Machine-learning estimates, not calculations

According to ML-predicted r²SCAN, Nb hopping between interstitial positions in zinc-blende GaP (q=0) has a migration barrier of 1.6 eV.
At the ML-estimated HSE level, the H-Cr pair (H_i–Cr_i) in baddeleyite-type HfO2 shows a binding energy of the complex for Cr_i× + H_i• ⇌ (Cr_i-H_i)• (positive = bound) of 0.45 eV.